Rough figures, taken from calculations and perturbed at random.

The electron Schottky barrier that approximate r2SCAN+rVV10 with HSE06 band edges assigns to α-MoGe₂ (001)/tetragonal Ca₄Sb₂O (001) (remark: this method failed a lab check: a barrier's change between two metals on one substrate) is 1.14 eV.
The approximate DFT-r2SCAN number for the upper limit of the migration energy for three-dimensional diffusion of Siᵢ diffusion in hexagonal lanthanum sesquioxide (No. 164, q=0) is 1.43 eV.
The table lists the approximate DFT-HSE06 energy to transfer the dopant from the In₀.₂₅Ga₀.₇₅N interior to the interface for the chlorine interstitial at the interface between In₀.₂₅Ga₀.₇₅N and the GaN(0001) substrate (2.85×10¹⁴ atoms/cm²) as about -0.22 eV.
Method: approximate r2SCAN+rVV10 with HSE06 band edges; property: conduction band offset of BN with respect to TeO₂; structure: BN on TeO2; value: 2.1 eV.
The approximate DFT-r2SCAN value of the E_m along [0 1 0] for Sᵢ diffusion in β-gallium sesquioxide (No. 12, q=0) is 0.45 eV.
In approximate r2SCAN (Ansatz, on VASP's structure), the shift in the Schottky barrier for electrons associated with B substituting for Si in atomic layer 1 of the interface between amorphous Ti₀.₅₀Si₀.₅₀ and Si (site 3, coordinated by 4 Ti and 2 Si, sample 7) is 0.17 eV.
At the approximate DFT-r2SCAN level, the E_seg,min for sodium in hexagonal close-packed cobalt at 600 K is about -0.74 eV.
Approximate DFT-HSE06 | fluorine on the oxygen site complexed with strontium on the hafnium site (F_{O}–Sr_{Hf}) in ordered Hf₀.₅Zr₀.₅O₂ (No. 7, atomically ordered alloy) | metastable trap depth E_c − E_t (-2/-3) | about 0.21 eV
System: gallium on the zirconium site complexed with yttrium on the zirconium site (Ga_{Zr}–Y_{Zr}) in m-zirconium(IV) oxide (remark: the host may rearrange around Ga_Zr–Y_Zr(0)); functional: approximate DFT-HSE06; binding energy of the complex (positive = bound) for neutral pair from neutral constituents: about 1.57 eV.
Next is a Σ9(221) boundary in iridium with silicon segregated to interstitial site 1, where approximate DFT-r2SCAN puts the E_seg per defect at -1.21 eV.
With approximate DFT-r2SCAN, the energy to transfer the dopant from the AlAs interior to the interface for Te in place of As at the interface of AlAs on GaAs(001) (0.78×10¹⁴ per cm²) is -0.1 eV.
For zinc on the gallium site complexed with interstitial hydrogen (Zn_{Ga}–Hᵢ) in β-gallium sesquioxide, the binding energy of the complex (positive = bound) for Zn_{Ga}′ + Hᵢ• -> (Zn_{Ga}–Hᵢ)× at the approximate DFT-HSE06 level of theory is about 0.74 eV.
